Machine-learning estimates, not calculations

According to ML-estimated HSE06, the Fe-As pair (Fe_{Al}–As_{N}) in aluminum nitride (AlN) has a complex binding energy for neutral pair from neutral constituents (positive = bound) of 0.54 eV. At the surrogate HSE06 level, the As-Al pair (As_{O}–Al_{Si}) in α-quartz O₂Si shows a complex binding energy for (Al_{Si}–As_{O})•• from Al_{Si}× + As_{O}•• (positive = bound) of 4 eV. At the ML-predicted HSE06 level, the Y-Se pair (Y_{Hf}–Se_{O}) in ferroelectric orthorhombic HfO₂ (remark: shallow levels aren't counted) shows a double acceptor level (1-/2-) above E_v of 5.88 eV. According to estimated HSE06, the Ta-Cl pair (Ta_{C}–Cl_{C}) in 4H-CSi (remark: shallow levels aren't counted) has a triple donor level (3+/2+) above E_v of 1.55 eV. According to ML-predicted HSE06, the Ge-C pair (Ge_{Zr}–C_{Hf}) in hafnium zirconium oxide (HfZrO₄) [Pc] (ordered alloy) has a complex binding energy for Fermi level in the middle of the gap (positive = bound) of 0.77 eV. According to surrogate HSE06, the Ga-C pair (Ga_{O}–C_{O}) in cubic O₃Sc₂ [Ia3̄] has a complex binding energy for Fermi level in the middle of the gap (positive = bound) of 3.43 eV. According to surrogate HSE06, Ge on In's site next to W on In's site in zinc-blende InP [F-43m] has a complex binding energy for (Ge_{In}–W_{In})••• from Ge_{In}• + W_{In}•• (positive = bound) of -0.51 eV. At the surrogate HSE06 level, K on Si's site next to a vacancy of N in beta-Si3N4 [P63/m] (remark: shallow levels aren't counted) shows a transition level (0/2-) above E_v of 2.1 eV.